formula & symmetry & method & formation enthalpy with spin-orbit coupling [eV per atom] \\
\hline
SnTeS & No. 156 & ML-r²SCAN+rVV10 & -0.29 \\
ZnRhSbO₆ & No. 23 & ML-r²SCAN+U & -1.17 \\
Ag₄InP₁₀ & No. 160 & ML-r2SCAN meta-GGA & -0.08 \\
Ti₅SiSb₃ & No. 62 & ML-r2SCAN meta-GGA & -0.62 \\